Estimates from a network trained on simulations for real and hypothetical materials.

ML-r²SCAN run on YCo2Si2 (#139), neutral silicon vacancy defect (Vac_{Si}), Si-rich finished: defect formation energy = 3.7 eV
ML-r²SCAN run on RuAs2 (#14), neutral ruthenium vacancy defect (Vac_{Ru}), Ru-rich finished: defect formation energy = 3.5 eV